| Formula | Space group | Case | Functional | Remark | Result |
|---|---|---|---|---|---|
| rhombohedral Ca4HfO6 | R-3c | - | ML-r2SCAN meta-GGA | - | hole effective mass mp* 2.73 mₑ |
| orthorhombic Ta3Al5 | Cmmm | - | ML-r2SCAN meta-GGA | - | plasma frequency 4.45 eV |
| Ba2HgO2Br2 | C2/m | - | ML-HSEsol | - | high-frequency dielectric constant ε∞ 3.51 |
| trigonal ZnScIO6 | P-31c | - | ML-r2SCAN meta-GGA | - | predicted energy gap 2.78 eV |
| monoclinic BiAg2AsSe4 | P2/m | - | ML-HSE06 hybrid DFT | - | predicted energy gap 0.11 eV |
| tetragonal CdGeP2 | I-42d | substitutional Sm impurity at the Cd site (Sm(Cd)) | ML-r2SCAN+rVV10 with HSE06 band edges | further charges may be stable; 4f levels left out | (+/0) CTL above the VBM 1.58 eV |
| ZrB2(10-11)/cubic HfO2(111) | - | - | ML-r2SCAN+rVV10 | this method failed a lab check | work of separation 1.61 J m⁻² |
| SrZrO3/La0.5Y0.5ScO3 on Ba0.5Ca0.5HfO3(001) | - | - | an ML model of a dielectric-dependent hybrid + SOC | this method failed a lab check | conduction band offset ΔEc (positive if lower in SrZrO3) 0.79 eV |
| In0.9375Ga0.0625As0.4375P0.5625/InP on InAs0.625P0.375(110) | - | - | ML-HSE06 + SOC | this method failed a lab check | valence band offset ΔEv (positive if lower in InP) 0.17 eV |
| Si0.66Ta0.22Al0.12O0.65N0.93 glass | - | - | ML-r2SCAN+rVV10 | a learned potential made the glass | ΔEf -1.83 eV atom⁻¹ |
| hexagonal Y7Pt3 | P63mc | Y vacancy (V(Y)) diffusion, path: the easiest | ML-r2SCAN on a learned potential's paths | - | diffusion energy barrier 0.68 eV |
| In0.125Ga0.875As0.9375P0.0625/GaAs on GaAs(110) | - | - | ML-HSE06 + SOC | this method failed a lab check | conduction band offset ΔEc (positive if lower in In0.125Ga0.875As0.9375P0.0625) 0.08 eV |
| monoclinic Ca2Sb2O7 | C2/m | at T = 300 K | ML-r2SCAN meta-GGA | - | lattice thermal conductivity κ_pure of isotopically pure material 5.2 W/(m·K) |
| tetragonal Ti4NbCN4 | I4/mmm | - | ML-r2SCAN meta-GGA | - | shear modulus μ 201 GPa |
| I-42d CuBSe2(101) on R-3m RbNdO2(0001), fit 2 | - | - | ML-r2SCAN+rVV10 with HSE06 band edges | 4f levels left out | valence band offset ΔEv (positive if lower in RbNdO2) -0.85 eV |
| orthorhombic Sc4PtZn3 | Pmm2 | (001) surface | ML-RPBE | - | Ead of N using RPBE -1.61 eV |